Properties predicted by machine learning for materials that may not exist.

Cu₆Pd₁₂Ru₂Rh (space group Pmmn, orthorhombic) by ML-DFT (r2SCAN) => heat of formation 0.0 eV atom⁻¹
TiCr₃O₈ (space group P1, triclinic), Cr_Ti, under the most favorable growth conditions for the defect by ML-r²SCAN with HSE06 band edges (remark: further charges may be stable) => E_form (E_F at midgap) 0.1 eV